Al2Zn15Ga2Ag5 in C2/c by ML-r²SCAN => shear modulus of elasticity 31 GPa
MgCoGe2 in Cmcm by ML-r²SCAN => ΔEf -0.1 eV per atom
Al0.875In0.125N/Ga0.875Al0.125N interface, strained to AlN (0001) by ML-HSE06 + SOC (remark: this method failed a lab check) => valence band offset (In0.125Al0.875N relative to Al0.125Ga0.875N) -0.4 eV
Ga(010) contact to 1L-h-BN by ML-r2SCAN+rVV10 => Wad (unrelaxed) 0.2 J m-2